crystal	symmetry	method	result
tetragonal O4 Sr2 Ta1	I4/mmm	ML-r²SCAN+rVV10	electronic density of states N(E_F) with SO coupling 0.239 per eV per atom
HSb(PO4)2	P-3	ML-r²SCAN	vib. free energy (50 K) 113.6 meV/atom